Surrogate-model predictions

surrogate r2SCAN+rVV10 predicts that NbGa3(101) (I4/mmm) on top of LaZn5(0001) (P6/mmm) has a separation work of 2.8 J/m².
surrogate r2SCAN+rVV10 gives TmAu(100) (Pm-3m) on top of Sr3P2O8(01-12) (R-3m) (remark: this method failed a lab check: work of separation) a separation work of 1.2 J/m².
surrogate r2SCAN+rVV10 predicts that RuAl(100) (Pm-3m) on top of SiS2(010) (Ibam) (remark: this method failed a lab check: work of separation) has a separation work of 2.9 J/m².
surrogate r2SCAN+rVV10 gives Co2MnGa(100) (Fm-3m) on top of SrF2(110) (Fm-3m) (remark: this method failed a lab check: work of separation) a separation work of 0.8 J/m².
surrogate r2SCAN+rVV10 gives InGaSb2(112) (P-4m2) [zincblende (110)] on top of Na3OCl(110) (Pm-3m) a separation work of 1 J/m².
surrogate r2SCAN+rVV10 predicts that ScSb(100) (Fm-3m) on top of B13C2(0001) (R-3m) has a separation work of 1.9 J/m².
surrogate r2SCAN+rVV10 predicts that LaSe(100) (Fm-3m) on top of Lu(10-10) (P6_3/mmc) has a separation work of 1.5 J/m².
surrogate r2SCAN+rVV10 predicts that Ce(111)/quartz-structured SiO2(0001) (remark: this method failed a lab check: a work of adhesion's change between two substrates) has an ideal work of separation (W_sep) of 0.4 J/m².